formula  symmetry  theory  static dielectric constant
Ba5Ge2N6  No. 15  ML-DFT (r2SCAN)  27.2
magnesium pyrovanadate (Mg2V2O7)  No. 15  ML-hybrid DFT (HSE06)  7.4